Surrogate-model predictions

Compound  Space group  System  Theory  Remark  Result
3C-SiC  -  Be-on-Si substitution directly beside substitutional Ag on the C site  ML-predicted HSE06  shallow levels aren't counted  (-1/-2) level measured from the valence band maximum 2.18 eV
GeO2  -  +5 state of As interstitial, rutile  surrogate HSE06  -  energy barrier for diffusion (excluding formation) 1.3 eV
α-Al2O3  -  fluorine replacing an oxygen atom next to indium in place of one aluminum atom  estimated HSE06  -  fixed-charge binding energy for F_O(-1) + In_Al(0) → F_O–In_Al(-1) 2.01 eV
diamond cubic Si  Fd-3m  Ag_Si substitutional defect as a nearest neighbour of a vacancy on the Si sublattice  ML-HSE06  -  binding energy (positive if they attract) (Ag_Si(0) + v_Si(0) → Ag_Si–v_Si(0)) 3.02 eV
monoclinic HfO2  P21/c  Ba on Hf's site next to Te on O's site  estimated HSE06  shallow levels aren't counted  depth of the 0/-2 level below the CBM 2.96 eV
monoclinic ZrO2  -  nearest-neighbour configuration of an interstitial F atom and one Ag atom in place of a host Zr atom  estimated HSE06  -  charge-conserving binding energy for Ag_Zr(-3) + F_i(-1) → Ag_Zr–F_i(-4) -0.04 eV
crystalline InGaZnO4, with Ga and Zn ordered in rows  -  Fe_In-Hf_Ga pair  ML-predicted HSE06  -  binding energy (positive if they attract) (Fe_In(+1) + Hf_Ga(+1) → Fe_In–Hf_Ga(+2)) -0.1 eV
w-AlN  -  substitutional Nb on the Al sublattice beside Mo on the Al site  ML-HSE06  shallow levels aren't counted  +3/+2 level relative to the VBM 2.18 eV